Neither calculated nor measured, every value below is a machine-learned model's estimate of what the named method would find. Some random noise has been added.

The ML-estimated HSE06 number for the complex binding energy (neutral pair from neutral constituents, positive means attraction) of the Fe-B pair (Fe_i–B_Ga) in alpha-GaN is about 2.21 eV.
For the capture energy (drop in energy on adding one neutral interstitial to the neutral cluster) for the complex formed when a single Nb interstitial joins a complex of one vacancy and three B on adjoining lattice sites in diamond cubic Si (Fd-3m), the ML-estimated HSE06 value is 4.17 eV.
In the ML-estimated r2SCAN description of an extra W atom between lattice sites in the interfacial region of a-PrYO3/germanium(001) (remark: an idealized interface; a learned potential made the glass), the segregation energy per atom (most stable interface position minus a position inside the semiconductor) is -3.6 eV.
The ML-estimated HSE06 prediction for the binding energy (positive if they attract) (between neutral defects) of the Al-Ta pair (Al_{Ge}–Ta_{Si}) in zinc-blende SiGe (an ordered alloy) is 0.7 eV.
Evaluating the pair binding energy (neutral pair from neutral constituents, energy released on pairing) for a pair made of barium substituting for zinc and interstitial zirconium in zinc-blende ZnSe with ML-estimated HSE06 gives about 1.0 eV.
The ML-estimated r²SCAN+rVV10 value of the relaxed film-substrate work of separation for titanium nitride (001)/dimolybdenum carbide (111) with a sheet density of 1.2e15 B atoms per cm² between film and substrate (remark: this method has passed no lab check, and failed one on pairs that react) is 1.8 J/m².
This section concerns the complex formed by a gallium substitutional on silicon and a platinum substitutional on germanium in zinc-blende SiGe (an ordered alloy), whose pair binding energy for neutral pair from neutral constituents (> 0 is attractive) in ML-estimated HSE06 is 0.0 eV.
What does ML-estimated r²SCAN+rVV10 give for the film-substrate work of separation (including relaxation, with the impurity remaining on the surface where it is more stable) of the ruthenium(0001)/molybdenum dioxide (-101) interface with Al at a dose of 8.6e14 cm^-2 (remark: this method has passed no lab check, and failed one on pairs that react)? about 2.75 J/m².
For an extra N atom between lattice sites located at the germanium(001)/a-AlLaO3 boundary (remark: an idealized interface; a learned potential made the glass), the segregation energy (negative when the best interface site is more stable than a site inside the semiconductor) expected from ML-estimated r2SCAN is about -2.2 eV.
Note on Au at an interstitial site at the plane of contact between trivanadium silicide (A15) and silicon(110) (remark: an idealized interface): best-site segregation energy (interface minus semiconductor interior) with ML-estimated r2SCAN is about -2.76 eV.
